Surrogate-model predictions

ML-estimated HSE06 gives the P_Ge-Li_i pair in diamond-cubic Ge a binding energy (positive if they attract) (P_Ge(+1) + Li_i(+1) → P_Ge–Li_i(+2)) of -0.38 eV.

ML-estimated HSE06 predicts that the Cd_Ga-Ni_i pair in wurtzite GaN has a binding energy of the -1 complex of 0.33 eV.

ML-HSE06 predicts that the nearest-neighbour configuration of C at a site normally held by Ti and the La-on-Ti substitution in anatase (TiO2) has a binding energy for C_Ti(0) + La_Ti(-1) → C_Ti–La_Ti(-1) of 0.75 eV.

estimated HSE06 gives a nearest-neighbor pair of a Na_i interstitial and Li replacing a Si atom in alpha-quartz SiO2 (space group P3221) a binding energy (positive if they attract) (between neutral defects) of 7.51 eV.

surrogate HSE06 predicts that a complex of Ge replacing a Si atom and Sc replacing a Si atom in beta-Si3N4 (space group P63/m) has an energy released by the reaction Ge_Si(0) + Sc_Si(-1) → Ge_Si–Sc_Si(-1) of -0.06 eV.

surrogate HSE06 predicts that Al on Hf's site next to interstitial Cu in monoclinic HfO2 has an association energy for Al_Hf(-1) + Cu_i(+1) → Al_Hf–Cu_i(0) of 1.07 eV.

ML-estimated HSE06 gives Li on Al's site next to Ti on Al's site in α-Al2O3 (space group R-3c) a binding energy (attraction positive) for Li_Al(0) + Ti_Al(+1) → Li_Al–Ti_Al(+1) of 0.5 eV.

estimated HSE06 gives the Ga_C-Re_C complex in diamond (C) a binding energy associated with Ga_C(-1) + Re_C(+2) → Ga_C–Re_C(+1) of 2.76 eV.

ML-predicted HSE06 predicts that As on Si's site next to interstitial Cu in silicon has a complex binding energy, As_Si(+1) + Cu_i(0) → As_Si–Cu_i(+1) of 0.04 eV.

ML-estimated HSE06 gives Mg substituting for Hf paired with an O interstitial in HfZrO4 (space group Pc) (an ordered alloy) a binding energy (positive if they attract) (between neutral defects) of 1.7 eV.

estimated HSE06 gives La on Ga's site next to P on Ga's site in β-Ga2O3 a binding energy (positive if they attract) (La_Ga(0) + P_Ga(0) → La_Ga–P_Ga(0)) of 0.46 eV.

ML-predicted HSE06 predicts that As substituting for Si and S on the Si sublattice side by side in 4H-SiC has a binding energy (positive if they attract) (As_Si(+1) + S_Si(+2) → As_Si–S_Si(+3)) of -0.97 eV.